formula, symmetry, method, bulk resistivity × electron mean free path [×10⁻¹⁶ Ω m²]
Mn₂Ga₂Fe₂CN, "P3̄m1, No. 164", ML-DFT (r2SCAN), 22.0
La₅Ge₃P, "P6₃/mcm, No. 193", ML-DFT (r2SCAN), 558
Sr8V2Al, C2/m, ML-DFT (r2SCAN), 63.3
Ti₂PdFe, "Cmcm, No. 63", ML-DFT (r2SCAN), 12.8
LiZn₃Sb₂, "C2/m, No. 12", ML-DFT (r2SCAN), 41.7
Dy₃In₈Co₈Ni₄Ir₄, "P6₃/mmc, No. 194", ML-DFT (r2SCAN), 26.9
WMnNaRu, F-43m, ML-DFT (r2SCAN), 21.9
CaIn₁₁Cu₄As₉Pd₁₂, "I4/mmm, No. 139", ML-DFT (r2SCAN), 20.7
Nb₃GaSn₂, "P6₃/mmc, No. 194", ML-DFT (r2SCAN), 24.7
Li3Y2Ga5Ag2, C2/m, ML-DFT (r2SCAN), 22.4
V3NiP2, Pmn21, ML-DFT (r2SCAN), 35.3
TiVRh₂, "Immm, No. 71", ML-DFT (r2SCAN), 16.8
LaNiCu2, R3m, ML-DFT (r2SCAN), 15.5
Ba₆TeSe₄, "Cmcm, No. 63", ML-r2SCAN+rVV10, 92
LaTiSn₃, "P6₃/mmc, No. 194", ML-DFT (r2SCAN), 40.9
Y₆CoSi₅, "Cmmm, No. 65", ML-DFT (r2SCAN), 44.9